Estimates for ideal, clean interfaces

ML-predicted r2SCAN+rVV10 run on tetragonal MoO₂ (100) on an orthorhombic IrGe (011) substrate finished: work of separation = 0.98 J/m²
ML-predicted r2SCAN+rVV10 run on Fd-3m ScNi2(111) on Fd-3m LaMg2(111) finished: work of separation = 3 J/m²
ML-predicted r2SCAN+rVV10 run on cubic Co₂MnSi (111) on a rhombohedral TlSbTe₂ (0001) substrate (remark: this method failed a lab check: work of separation) finished: work of separation = 1.55 J/m²
ML-predicted r2SCAN+rVV10 run on tetragonal WSi₂ (110) on a CrB-type TaB (010) substrate finished: work of separation = 5.08 J/m²
ML-predicted r2SCAN+rVV10 run on tetragonal TiAl₃ (001) on a tetragonal Ca₂ZnN₂ (001) substrate (remark: this method failed a lab check: work of separation) finished: work of separation = 1.72 J/m²
ML-predicted r2SCAN+rVV10 run on orthorhombic CaAg (010) on a rhombohedral MoB₂ (101̄4) substrate finished: work of separation = 2.01 J/m²
ML-predicted r2SCAN+rVV10 run on Fd-3m LaRh2(110) on Fd-3m LuIr2(110) finished: work of separation = 4.68 J/m²
ML-predicted r2SCAN+rVV10 run on fcc Cu (110) on a γ′-Cu₃Al (100) substrate finished: work of separation = 2.98 J/m²
ML-predicted r2SCAN+rVV10 run on C2/m Ni3Sn4(100) on Cmcm SrSn(001) finished: work of separation = 1.82 J/m²
ML-predicted r2SCAN+rVV10 run on P-6m2 WC(10-11) on Fm-3m YSb(100) finished: work of separation = 2.14 J/m²
ML-predicted r2SCAN+rVV10 run on Ag (111)/TiSi (210) (FeB structure) (remark: this method has passed no lab check, and failed one on pairs that react) finished: work of separation = 1.99 J/m²
ML-predicted r2SCAN+rVV10 run on tetragonal Hf₂Si (211) on a cubic BaSe (100) substrate (remark: this method failed a lab check: work of separation) finished: work of separation = 1.04 J/m²
ML-predicted r2SCAN+rVV10 run on Cr(110) on ZnWO4(010) (wolframite structure) (remark: this method failed a lab check: a work of adhesion's change between two substrates) finished: work of separation = 1.87 J/m²
ML-predicted r2SCAN+rVV10 run on cubic ThN (111) on a hexagonal AlN (0001)B substrate (remark: this method failed a lab check: work of separation) finished: work of separation = 3.18 J/m²
ML-predicted r2SCAN+rVV10 run on hexagonal Pt₂Ge (101̄0) on a trigonal ZrTe₂ (0001) substrate finished: work of separation = 0.98 J/m²
ML-predicted r2SCAN+rVV10 run on tetragonal V₃B₂ (100) on an orthorhombic BaAg₂ (011) substrate finished: work of separation = 2.11 J/m²
ML-predicted r2SCAN+rVV10 run on cubic PdCu₃ (111) on a cubic Mg₂Ge (111) substrate (remark: this method failed a lab check: work of separation) finished: work of separation = 1.76 J/m²
ML-predicted r2SCAN+rVV10 run on Nb (110)/SnO₂ (101) (rutile structure) (remark: this method failed a lab check: a work of adhesion's change between two substrates) finished: work of separation = 4.03 J/m²
ML-predicted r2SCAN+rVV10 run on tetragonal Mn₂Au (110) on an orthorhombic TlAgTe (001) substrate (remark: this method failed a lab check: work of separation) finished: work of separation = 1.36 J/m²
ML-predicted r2SCAN+rVV10 run on orthorhombic NiGe (001) on a hexagonal MgB₂ (101̄0) substrate finished: work of separation = 2.75 J/m²
ML-predicted r2SCAN+rVV10 run on Im-3m Nb(111) on P42/mnm Ti2N(110) finished: work of separation = 3.98 J/m²
ML-predicted r2SCAN+rVV10 run on rhombohedral MgAl₂Se₄ (0001) on an orthorhombic SiSe₂ (100) substrate finished: work of separation = 0.15 J/m²
ML-predicted r2SCAN+rVV10 run on Y(0001) on C(110) (diamond structure) (remark: this method failed its lab check) finished: work of separation = 4.72 J/m²
ML-predicted r2SCAN+rVV10 run on I4/mcm Ta2B(101) on Cmcm SnSe(111) (remark: this method failed a lab check: work of separation) finished: work of separation = 2.89 J/m²